{"formula": "Na12Al3BH24", "sg": "P4/mmm", "xc": "ML-r²SCAN", "ε∞ (r2SCAN)": 2.78}
{"formula": "Si0.81B0.11Ba0.04Mg0.04O0.61N0.84 glass", "xc": "ML-r²SCAN+rVV10", "remark": "a learned potential made the glass", "density [g cm⁻³]": 2.85}
{"formula": "amorphous Si76B12Al12 oxynitride with 81% N", "xc": "ML-r²SCAN+rVV10", "remark": "a learned potential made the glass", "density [g cm⁻³]": 2.91}
{"formula": "InVTe2O8", "sg": "P21/c", "xc": "ML-r²SCAN+U", "effective hole mass [m0]": 3.8}
{"formula": "(107) Ir6Ga16As7 surface", "sg": "I4/mmm", "xc": "ML-RPBE", "O adsorption energy (RPBE) [eV]": 0.25}
{"formula": "Y2SrF8", "sg": "C2/m", "xc": "ML-r²SCAN", "effective hole mass [m0]": 6.0}
{"formula": "Fm-3m Co2MnSi(111) on top of C2/m Lu2Si2O7(110)", "xc": "ML-r²SCAN+rVV10", "remark": "this method failed a lab check", "work of separation (WoS) [J m-2]": 1.52}
{"formula": "film of AgMg(110) on NbO(110)", "xc": "ML-r²SCAN+rVV10", "remark": "this method failed a lab check", "interfacial cleavage energy [J m-2]": 2.17}
{"formula": "AgSbO3–KTaO3 heterointerface (substrate: KTaO3(001))", "xc": "an ML model of a dielectric-dependent hybrid + SOC", "remark": "this method failed a lab check", "VBO (first layer relative to the second layer) [eV]": 0.78}
{"formula": "BaH(OH)", "sg": "P4/nmm", "case": "Ba_i defect, in the growth limit that most favours this defect", "xc": "ML-r²SCAN with HSE06 band edges", "remark": "further charges may be stable", "midgap formation energy [eV]": 2.68}
{"formula": "(111) Ho3Cu3AlSi2 surface", "sg": "Pnma", "xc": "ML-r²SCAN", "specific surface energy [J m-2]": 1.53}
{"formula": "(10-2) Li6Nd(BO3)3 surface", "sg": "P2_1/c", "case": "from the bulk band edges", "xc": "ML-r²SCAN", "remark": "4f levels left out", "E_vac − E_VBM [eV]": 5.63}
{"formula": "LiLa4InGaAgS10", "sg": "P-1", "xc": "ML-r²SCAN+rVV10", "CBM effective mass [m0]": 1.27}
{"formula": "AgAlSiS4", "sg": "I-4", "xc": "ML-r²SCAN", "remark": "without LO-TO splitting", "highest optical phonon frequency at Γ [cm-1]": 534}
{"formula": "LiLaCu4", "sg": "P63mc", "case": "(10-10) surface", "xc": "ML-r²SCAN", "workfunction [eV]": 2.88}
{"formula": "a-Ti35Ag8Te39S18", "xc": "ML-r²SCAN with HSE06's shift", "remark": "a learned potential made the glass; this method failed a lab check", "predicted Tauc gap [eV]": 1.36}
{"formula": "BL NiBr2", "xc": "ML-r²SCAN+rVV10", "remark": "this method failed a lab check", "reversible work of separation per unit interface area [J m-2]": 0.220}
{"formula": "(0001) ScCoB4 surface", "sg": "P6/mmm", "xc": "ML-r²SCAN", "workfunction [eV]": 4.32}
{"formula": "ZnPtGa", "sg": "P6_3/mmc", "case": "neutral V_Zn defect, Zn-rich limit", "xc": "ML-r²SCAN", "ΔEf [eV]": 0.48}
{"formula": "ZnSnAs2 (zinc tin diarsenide)", "sg": "I-42d", "case": "As_i defect", "xc": "ML-HSE06", "remark": "further charges may be stable", "(-/0) level relative to the valence band maximum [eV]": 0.78}
{"formula": "Al0.25Ga0.75As/Si0.59375Ge0.40625 on InP(110)", "xc": "ML-HSE06 + SOC", "remark": "this method failed a lab check", "CBO (second layer relative to the first layer) [eV]": -0.20}
{"formula": "SrAlSi5", "sg": "Cmc21", "case": "(001) surface", "xc": "ML-r²SCAN", "specific surface energy [J m-2]": 0.82}
{"formula": "Fe67Ta3W3B27 metallic glass", "xc": "ML-r²SCAN", "remark": "a learned potential made the glass", "formation energy E_f [eV per atom]": 0.01}
{"formula": "Ba2InPaO6", "sg": "I4/m", "xc": "ML-r²SCAN", "remark": "without LO-TO splitting", "highest optical phonon frequency at Γ [cm-1]": 740}